ML estimates for real and hypothetical materials

Compound, Functional, Valence band offset E_v(TlI) − E_v(TiS3) [eV]
orthorhombic TlI(111)/monoclinic TiS3(001), ML-r2SCAN+rVV10 with HSE06 band edges, 0.32